Predictions of a model fitted to DFT for known or invented materials.

We ran ML-r²SCAN+rVV10 on monolayer BiOBr on Cu(110) and found that its unrelaxed W_sep is 0.55 J m⁻².
When molybdenum (100)/ML germanium monosulfide is calculated with ML-r²SCAN+rVV10, the unrelaxed W_sep is 5.14 J m⁻².
We ran ML-r²SCAN+rVV10 on monolayer GaSe on TiN(110) and found that its unrelaxed W_sep is 1.57 J m⁻².
We ran ML-r²SCAN+rVV10 on titanium nitride (100)/ML WSSe (S side down) and found that its unrelaxed W_sep is 0.69 J m⁻².
We ran ML-r²SCAN+rVV10 on aluminum (111)/ML platinum diselenide and found that its unrelaxed W_sep is 0.68 J m⁻².
When monolayer BiOCl on Au(100) is calculated with ML-r²SCAN+rVV10, the unrelaxed W_sep is 0.40 J m⁻².
We ran ML-r²SCAN+rVV10 on monolayer WSSe (Se side down) on Zr(0001) and found that its unrelaxed W_sep is 1.70 J m⁻².
We ran ML-r²SCAN+rVV10 on antimony (0001)/ML indium monoselenide and found that its unrelaxed W_sep is 0.23 J m⁻².
When titanium ditelluride/ML platinum disulfide is calculated with ML-r²SCAN+rVV10, the unrelaxed W_sep is 0.27 J m⁻².
When monolayer ZrNCl on CoSi2(111) is calculated with ML-r²SCAN+rVV10, the unrelaxed W_sep is 0.27 J m⁻².
When monolayer MoS2 on ZrSiTe is calculated with ML-r²SCAN+rVV10, the unrelaxed W_sep is 0.29 J m⁻².
When tantalum (111)/ML lead iodide is calculated with ML-r²SCAN+rVV10, the unrelaxed W_sep is 1.05 J m⁻².
When cobalt (0001)/ML arsenene is calculated with ML-r²SCAN+rVV10, the unrelaxed W_sep is 1.54 J m⁻².
We ran ML-r²SCAN+rVV10 on AuIn2 (111)/ML hafnium diselenide and found that its unrelaxed W_sep is 0.48 J m⁻².
We ran ML-r²SCAN+rVV10 on PdBi2/ML zirconium diselenide and found that its unrelaxed W_sep is 0.46 J m⁻².
When ruthenium aluminide (110)/ML antimony telluride is calculated with ML-r²SCAN+rVV10, the unrelaxed W_sep is 2.36 J m⁻².
We ran ML-r²SCAN+rVV10 on platinum (100)/ML titanium trisulfide and found that its unrelaxed W_sep is 2.16 J m⁻².
When AuIn2 (111)/ML zirconium nitride chloride is calculated with ML-r²SCAN+rVV10, the unrelaxed W_sep is 0.29 J m⁻².
When dicalcium nitride/ML WSi2N4 is calculated with ML-r²SCAN+rVV10, the unrelaxed W_sep is 0.77 J m⁻².
We ran ML-r²SCAN+rVV10 on nickel monoaluminide (110)/ML antimony telluride and found that its unrelaxed W_sep is 1.02 J m⁻².
We ran ML-r²SCAN+rVV10 on PdBi2/ML germanium selenide and found that its unrelaxed W_sep is 0.45 J m⁻².
When cobalt disilicide (111)/ML tin monosulfide is calculated with ML-r²SCAN+rVV10, the unrelaxed W_sep is 0.79 J m⁻².
When Ti3C2Cl2/ML zirconium trisulfide is calculated with ML-r²SCAN+rVV10, the unrelaxed W_sep is 0.27 J m⁻².
We ran ML-r²SCAN+rVV10 on niobium carbide (100)/ML α-In2Se3 (octahedral indium down) and found that its unrelaxed W_sep is 0.87 J m⁻².
When arsenic (0001)/ML bismuth oxyiodide is calculated with ML-r²SCAN+rVV10, the unrelaxed W_sep is 0.23 J m⁻².
We ran ML-r²SCAN+rVV10 on molybdenum (111)/ML palladium disulfide and found that its unrelaxed W_sep is 5.35 J m⁻².
We ran ML-r²SCAN+rVV10 on rhodium (111)/ML WSi2N4 and found that its unrelaxed W_sep is 0.54 J m⁻².
We ran ML-r²SCAN+rVV10 on cobalt disilicide (111)/ML palladium diselenide and found that its unrelaxed W_sep is 2.07 J m⁻².
We ran ML-r²SCAN+rVV10 on copper (111)/ML germanium selenide and found that its unrelaxed W_sep is 1.21 J m⁻².
We ran ML-r²SCAN+rVV10 on molybdenum disilicide (110)/ML tin disulfide and found that its unrelaxed W_sep is 2.64 J m⁻².
When monolayer Bi2Se3 on TaC(100) is calculated with ML-r²SCAN+rVV10, the unrelaxed W_sep is 0.73 J m⁻².
When zirconium silicon sulfide/ML MoSSe (Se side down) is calculated with ML-r²SCAN+rVV10, the unrelaxed W_sep is 0.30 J m⁻².